Learned estimates of DFT results for real and hypothetical materials (not first-principles results):

Crystal & Symmetry & System & Method & Remark & Result \\
\hline
a-Mg0.75Ti0.25OxNy (N/(N+O) = 0.64) & - & - & ML-r²SCAN+rVV10 & a learned potential made the glass & Young's modulus 129 GPa \\
calcium scandate & Imma & - & ML-HSE06 & - & electronic permittivity 3.68 \\
LaScGe₂O₇ & P2₁/c & (0 1 1)-oriented surface & ML-r2SCAN & - & surface energy 1.14 J/m2 \\
film of cubic CsAu(110) on trigonal CaSb₂O₆(11-20) & - & - & ML-r²SCAN+rVV10 with HSE06 band edges & - & valence offset (film less substrate) 3.17 eV \\
amorphous Ni₀.₅Ti₀.₂₃Zr₀.₂₁W₀.₀₆ & - & - & ML-r2SCAN & a learned potential made the glass & density 7.96 g/cm³ \\
monolayer α-In2Se3 (octahedral In down) on Os(0001) & - & - & ML-r²SCAN+rVV10 with HSE06 band edges & this method failed a lab check & electron barrier -0.21 eV \\
ScGa2 on AlAs(110) & - & - & ML-r2SCAN & - & interface energy 0.54 J/m² \\
Fm-3m AgCl(100) on P42/mnm SnO2(100), fit 2 & - & - & ML-r²SCAN+rVV10 & this method failed a lab check & work of separation 0.51 J/m² \\
Mg2Er on AlN(0001) & - & - & ML-r²SCAN with HSE06 band edges & this method failed a lab check; 4f levels left out & electron barrier 2.62 eV \\
amorphous Ti₀.₇₈Sr₀.₁₅Zr₀.₀₄Al₀.₀₃O₁.₈₃ & - & - & ML-r²SCAN with HSE06's shift & a learned potential made the glass; this method failed a lab check & estimated Tauc gap 4.17 eV \\
amorphous Si₀.₅₆Sc₀.₃₂Zn₀.₁₂O₁.₇₂ & - & - & ML-r²SCAN with HSE06's shift & a learned potential made the glass; this method failed a lab check & estimated Tauc gap 5.98 eV \\
Ba₂Sr₂As₂O & P2₁ & (1 0 -2)-oriented surface & ML-r2SCAN & - & ionization potential 2.51 eV \\
ML MoS₂–Ge₂Nb₂O₉ interface & - & - & ML-r²SCAN with hybrid band edges & a learned potential made the glass; this method failed a lab check & electron barrier 0.81 eV \\
HfN(100)–ML ZrS₂ interface & - & - & ML-r²SCAN+rVV10 with HSE06 band edges & this method failed a lab check & electron barrier 0.32 eV \\
tetragonal YSi₂(001) grown on monoclinic AlGa₃N₄(010) [wurtzite (11-20)] & - & - & ML-r²SCAN+rVV10 & this method failed a lab check & work of separation 1.92 J/m² \\
amorphous Co54B29Sc13Ga4 & - & - & ML-r2SCAN & a learned potential made the glass; the modulus is about 15% above a fully relaxed glass's & Young's modulus 169 GPa \\
K8Ba7AsP7 & P-1 & - & ML-r²SCAN+rVV10 & - & mean lattice thermal conductivity with one isotope of each element at 300 K by the Boltzmann equation in r2SCAN 0.64 W/(m K) \\
RhSi/AlGaN₂(000-1) stack & - & - & ML-r²SCAN with HSE06 band edges & this method failed a lab check & electron barrier 1.53 eV \\
NaCaV4O10 & Cmcm & - & ML-HSE06, on the structure from r²SCAN+U & - & electronic permittivity 3.51 \\
LaHBr₂ in bilayer form & - & - & ML-r²SCAN+rVV10 & this method failed a lab check & work of separation 0.212 J/m² \\
Sc₃Al₄In₈N₁₅ & Cc & (1 0 1)-oriented surface, from the bulk band edges & ML-r2SCAN & - & ionization potential 5.16 eV \\
RbBaOs₂O₆ & Fm-3m & - & ML-r2SCAN & - & formation energy -1.65 eV/atom \\
CrPd₂Pt₃ & P-4m2 & - & ML-r2SCAN & - & bulk modulus 216 GPa \\
MgBe₇Te₈ & Cmc2₁ & (1 0 0)-oriented surface & ML-r2SCAN & - & ionization potential 5.71 eV \\
CaTe2O5 & P21/c & interstitial O, in the growth that favours it most & ML-r²SCAN with HSE06 band edges & further charges may be stable & formation energy with Fermi level in mid gap 1.21 eV \\
MnNi₂Zn & Fm-3m & - & ML-r2SCAN & - & bulk modulus 167 GPa \\
I6Cl6 & P21/c & (101) surface & ML-r²SCAN+rVV10 & - & ionization potential 6.72 eV \\
film of rhombohedral Sb₂Te₂Se(0001) on monoclinic ZnSiO₃(110) & - & - & ML-r²SCAN+rVV10 with HSE06 band edges & - & valence offset (film less substrate) 3.87 eV \\
Sr₂TaN₃ & C2/c & Sr on the Ta site (SrTa), in the growth that favours it most & ML-r²SCAN with HSE06 band edges & further charges may be stable & formation energy with Fermi level in mid gap 3.16 eV \\
Be on InAs(110) & - & - & ML-r2SCAN & - & interface energy 1.63 J/m² \\
amorphous Ta52Ga18Zr17Ge13 oxide & - & - & ML-r²SCAN+rVV10 & a learned potential made the glass & formation energy -2.82 eV/atom \\
magnesium telluromolybdate & P2₁2₁2 & La-on-Te substitution (LaTe), in the growth that favours it most & ML-r²SCAN+rVV10 with HSE06 band edges & further charges may be stable & formation energy with Fermi level in mid gap 2.08 eV \\